Machine-learning estimates.

ML-DFT (PBEsol) run on TaFeGa2Al4 (P4/mmm, #123) finished: largest site-resolved magnetic moment = 0.58 μB
ML-r2SCAN+U run on Co3V(PO4)4 (Pm, #6) finished: largest site-resolved magnetic moment = 3.08 μB
ML-HSE06 hybrid DFT run on AgCoFe4O8 (R3m, #160) finished: largest site-resolved magnetic moment = 4.0 μB
ML-r2SCAN+U run on MgCr2O6 (Amm2, #38) finished: largest site-resolved magnetic moment = 0.93 μB